# Machine-learning estimates

With ML-r2SCAN+rVV10, we obtain for the Au (100)/ML HfSe2 contact an unrelaxed interfacial cleavage energy of 0.7 J/m^2.